- Pt$_{2}$PdY$_{3}$Ge$_{3}$ [P-62m]: ML-DFT (r2SCAN) Debye temperature 311 K
- CrZn2 [I4/mmm]: ML-DFT (r2SCAN) Debye temperature 361 K
- HfSeS$_{4}$ [P2/m]: ML-r2SCAN+rVV10 Debye temperature 262 K
- Ir$_{5}$GdAs$_{2}$ [Immm]: ML-DFT (r2SCAN) Debye temperature 305 K
- YPtGaAl4 [P4/mmm]: ML-DFT (r2SCAN) Debye temperature 414 K
- Sc2SbTe5 [P1]: ML-DFT (r2SCAN) Debye temperature 172 K
- In$_{4}$Te$_{8}$S [Pbcn]: ML-r2SCAN+rVV10 Debye temperature 152 K
- GdCo$_{8}$Si$_{3}$Pt$_{2}$ [Cm]: ML-DFT (r2SCAN) Debye temperature 387 K